Estimates, from a fitted model

For each compound: ML-estimated electron effective mass m_e* [free electron masses]; ML-estimated shear modulus [gigapascals]
InGaSb1.7N0.3 | 0.0356 26.9
LiLaTe2 | 0.448 18.8
Pb0.16In1.84O3 | 0.255 60
La2B2Mo3S12 | 1.94 29.9
BaCuS2 | 0.78 24.7
Re3P7 | 0.62 144
Nd2Hf0.6Zr1.4O7 | 0.93 87
K2FeSe2 | 9.2 10.2